Surrogate-model predictions for known or invented materials (not first-principles results):

K₂Pb(SO₄)₂ [R-3m, rhombohedral], lead-site thallium (Tl(Pb)), at the defect's most favorable μ limit / ML-r2SCAN with HSE06 band edges (remark: further charges may be stable) / defect formation energy E^f for a mid-gap Fermi level: -0.49 eV
BaLa₄Te₅ [C2/m, monoclinic], neutral barium vacancy (V(Ba)), barium chemical potential at its upper limit / ML-DFT (PBEsol) / energy of formation: 2.21 eV
K₀.₅Na₀.₅TaO₃/SrSnO₃ grown on KNbO₃(001) / an ML model of a dielectric-dependent hybrid with spin–orbit coupling (remark: this method failed a lab check) / valence band offset of K₀.₅Na₀.₅TaO₃ with respect to SrSnO₃: 0.50 eV
amorphous germanium-arsenic-selenium (9 at.% Ge, 54 at.% As and 37 at.% Se) / ML-HSE06 hybrid DFT (remark: a learned potential made the glass) / estimated E_gap (excl. tail states): 1.94 eV
fcc Cu, isolated Pt impurity / ML-r2SCAN meta-GGA / heat of solution ΔH_sol from the pure element: -0.59 eV
ZnTi₈Pb₇F₄₈ [Fm-3m, cubic] / ML-PBE0 / formation energy from the elements: -3.20 eV per atom
SiGe2O6 [C2/c] / ML-r2SCAN+rVV10 / formation energy from the elements: -2.17 eV per atom
GaTiAsO₆ [P4₂nm, tetragonal], temperature: 300 / ML-r2SCAN meta-GGA / average lattice thermal conductivity κL at 300 K without isotope scattering (Boltzmann transport equation, r2SCAN): 12.8 W m⁻¹ K⁻¹